Machine-learning estimates, not calculations

We ran ML-r2SCAN+rVV10 on the P4mm barium titanate (110)/Pnma gadolinium scandate (001) interface and found that its work of interfacial separation is 2.85 J/m2.